Surrogate-model predictions

## Pm-3m LaMg(100) on Fddd TiSi2(111)
ML-estimated r2SCAN+rVV10 results
work of separation (WoS): 2.77 J/m^2

## film of ZrCoBi (100) [F4̄3m] on ThCl₄ (001) [I4₁/amd]
ML-estimated r2SCAN+rVV10 results
work of separation (WoS): 0.77 J/m^2